Estimates from a network trained on simulations for materials that may not exist:

[ML-r2SCAN] rhombohedral Ca2Sc15Al2 (R-3m): product of electrical resistivity ρ and carrier mean free path λ = 44.8 ×10⁻¹⁶ Ω m²
[ML-r2SCAN] CrTaMgCo (P-3m1): product of electrical resistivity ρ and carrier mean free path λ = 29.2 ×10⁻¹⁶ Ω m²
[ML-r2SCAN] rhombohedral U4AlGeAsC (R3m): product of electrical resistivity ρ and carrier mean free path λ = 36.2 ×10⁻¹⁶ Ω m²
[ML-r2SCAN] monoclinic La2PdAg6 (C2/m): product of electrical resistivity ρ and carrier mean free path λ = 20.5 ×10⁻¹⁶ Ω m²